Q: What does ML-r2SCAN meta-GGA give for the a-ZrO2–Ir3Ta interface (remark: a learned potential made the glass)?
A: The unrelaxed W_sep is 2.7 J/m^2.

Q: What does ML-r2SCAN meta-GGA give for Ti3Mn on amorphous ZrO2 (remark: a learned potential made the glass)?
A: The unrelaxed W_sep is 4.3 J/m^2.

Q: What does ML-r2SCAN meta-GGA give for Os3Mo on amorphous HfSiO4 (remark: a learned potential made the glass)?
A: The unrelaxed W_sep is 1.4 J/m^2.

Task: estimate the ML-r2SCAN meta-GGA result for the a-HfO2–Ca3Os interface (remark: a learned potential made the glass).
Answer: unrelaxed W_sep 2.7 J/m^2

Q: What does ML-r2SCAN meta-GGA give for the a-ZrO2–crystalline Si3Ir interface, interfacial oxygen 7 nm⁻² (remark: a learned potential made the glass)?
A: The unrelaxed W_sep is 3.0 J/m^2.

Task: estimate the ML-r2SCAN meta-GGA result for the a-HfO2–Lu3W interface, interfacial oxygen 7 nm⁻² (remark: a learned potential made the glass).
Answer: unrelaxed W_sep 3.7 J/m^2

Q: What does ML-r2SCAN meta-GGA give for RhZn on amorphous SiO2 (remark: a learned potential made the glass)?
A: The unrelaxed W_sep is 0.4 J/m^2.

Q: What does ML-r2SCAN meta-GGA give for crystalline NbW on amorphous HfO2 (remark: a learned potential made the glass)?
A: The unrelaxed W_sep is 3.0 J/m^2.

Q: What does ML-r2SCAN meta-GGA give for the a-ZrO2–Sn3Mo interface (remark: a learned potential made the glass)?
A: The unrelaxed W_sep is 0.5 J/m^2.

Task: estimate the ML-r2SCAN meta-GGA result for the a-Al2O3–largely disordered Sr3Ag interface, interfacial oxygen 4.5 nm⁻² (remark: a learned potential made the glass).
Answer: unrelaxed W_sep 2.6 J/m^2

Task: estimate the ML-r2SCAN meta-GGA result for the a-Al2O3–Al3La interface (remark: a learned potential made the glass).
Answer: unrelaxed W_sep 1.7 J/m^2

Q: What does ML-r2SCAN meta-GGA give for the a-ZrO2–largely disordered Zr3Cu interface (remark: a learned potential made the glass)?
A: The unrelaxed W_sep is 4.3 J/m^2.